amorphous Se-Ge-S (26 at.% Ge and 17 at.% S, balance Se) | ML-r2SCAN+rVV10 (remark: a learned potential made the glass) | dens.: 3.8 g/cc